- indium scandium fluoride InScF4 (Pnma, #62): ML-r2SCAN+rVV10 predicted Eg 2.86 eV
- Hg1 Na2 O4 Si1 (Cmm2, #35): ML-r2SCAN+rVV10 bulk modulus 74 GPa
- silver copper hafnium oxide Ag3CuHf2O6 (P6_3, #173): ML-HSE06 hybrid DFT high-frequency dielectric constant 4.81
- CuNiSbS3 (P212121), Fe on Ni's site, in the growth that favours it most: ML-r2SCAN with HSE06 band edges (remark: further charges may be stable) ΔHf (EF = E_VBM + Eg/2) 0.84 eV
- Al23.1Si16.1O48.6N12.2 glass: ML-r2SCAN+rVV10 (remark: a learned potential made the glass) volumetric mass density 2.90 g cm⁻³
- Ba5OS4 (I4): ML-HSE06 hybrid DFT high-frequency dielectric constant 4.22
- B1 Ba3 Cs1 Hf1 O12 Ta2(001) surface (P-1, #2): ML-r2SCAN+U+rVV10 E_vac − E_VBM 3.94 eV
- C1 O1 Sc6 Sn2 (Fm-3m, #225): ML-r2SCAN meta-GGA bulk modulus 105 GPa
- Ca1 Ga4 Hg1 O10 Ti1 (R3, #146): ML-r2SCAN meta-GGA static dielectric constant κ 21.5
- F2 K4 Se1 (P-1, #2): ML-HSE06 hybrid DFT predicted Eg 3.00 eV
- I41/amd MoB(001) on F-43m NbFeSb(100): ML-r2SCAN+rVV10 with HSE06 band edges (remark: this method failed a lab check) n-type barrier height 0.49 eV
- niobium telluride NbTe (P6_3/m, #176), (52-70) surface: ML-DFT-LDA E_vac − EF 4.35 eV
- Al2 Co2 Nb1 Sr1 U1 (Pmc2_1, #26): ML-r2SCAN meta-GGA bulk modulus 81 GPa
- lithium cerium cobalt oxide Li2CeCoO4 (I-42m, #121), V(O) migration, ion charge: -2, path: the easiest: ML-r2SCAN+U on a learned potential's paths migration energy ΔEm 0.65 eV
- FeZn13 in contact with Si(100), with P segregation: ML-r2SCAN with HSE06 band edges (remark: this method failed a lab check) n-type barrier height 0.42 eV
- indium aluminum oxide In2AlO4 (Imm2, #44), temperature: 300: ML-r2SCAN meta-GGA Tr(κL)/3 of the isotopically pure material at 300 K (BTE, r2SCAN functional) 6.4 W m-1 K-1
- Ba1 Bi6 O20 P4 (P-1, #2): ML-HSE06 hybrid DFT (remark: without LO-TO splitting) highest-frequency Γ mode without LO–TO splitting 1098 cm^-1
- F1 Se1 Zn1(100) surface (C2, #5), from the bulk band edges: ML-HSE06 hybrid DFT E_vac − E_VBM 6.56 eV
- intermetallic Ni5Pd6Pt5Rh4 (I4/mmm, #139): ML-r2SCAN meta-GGA bulk modulus 219 GPa
- Ag4 Hf3 Li2 O18 W3 (Cmce, #64): ML-r2SCAN meta-GGA mh* 5.8 m0
- lutetium indium oxide Lu3InO6 (R-3, #148): ML-HSEsol predicted Eg 4.87 eV
- RaCaAg2O2F2 (P4mm): ML-r2SCAN meta-GGA static dielectric constant κ 16.1
- Bi2 O9 Pb1 Si2 (Cmc2_1, #36): ML-r2SCAN meta-GGA formation energy per atom -1.95 eV per atom
- ML phosphorene in contact with Pd(100): ML-r2SCAN+rVV10 energy per unit area to separate the interface into unrelaxed slabs 3.11 J m-2